Task: estimate the ML-r²SCAN+rVV10 result for glassy Si23.3Al8.3B7.9O40N20.6 (remark: a learned potential made the glass).
Answer: mass density 2.56 g/cm3

Task: estimate the ML-r²SCAN+rVV10 with HSE06 band edges result for antisite Ba on the Zn sublattice (Ba_Zn) in trigonal Zn2BaP2 (space group P-3m1) (remark: further charges may be stable).
Answer: donor level (+/0) above E_v 0.05 eV

Q: What does ML-r2SCAN give for Cs3BS3 (space group R-3c)?
A: The G-modulus is 5.6 GPa.

Task: estimate the ML-r²SCAN+rVV10 result for orthorhombic SnBaK2Te4 (space group P21212).
Answer: predicted energy gap 1.19 eV

Task: estimate the ML-HSE06 + spin-orbit coupling result for the InP/In0.4375Al0.1875Ga0.375As0.875P0.125 interface, pseudomorphic on GaAs(001) (remark: this method failed a lab check).
Answer: CBO (second layer − the first layer) 0.06 eV

Q: What does ML-r²SCAN+rVV10 give for glassy (In0.82Bi0.18)2O3 (remark: a learned potential made the glass)?
A: The Young's modulus E is 88 GPa.

Task: estimate the ML-r²SCAN with HSE06's shift result for amorphous Ag59Sb41 oxide (remark: a learned potential made the glass; this method failed a lab check).
Answer: predicted Tauc-plot optical bandgap 2.20 eV

Q: What does ML-r2SCAN give for the Al2O3/Nb3Fe interface (remark: a learned potential made the glass)?
A: The unrelaxed W_sep is 2.74 J/m^2.